Estimated by a model fitted to DFT

Task: estimate the estimated r2SCAN+rVV10 result for the PbTiO$_{3}$(100) [Pm$\bar{3}$m]/K$_{2}$HgO$_{2}$(001) [I4/mmm] interface.
Answer: interface separation energy 1.8 J/m2

Task: estimate the estimated r2SCAN+rVV10 result for the Nb$_{2}$GaC(0001) [P6$_{3}$/mmc]/Mg$_{3}$Sb$_{2}$(0001) [P$\bar{3}$m1] interface (remark: this method failed a lab check: work of separation).
Answer: interface separation energy 2.43 J/m2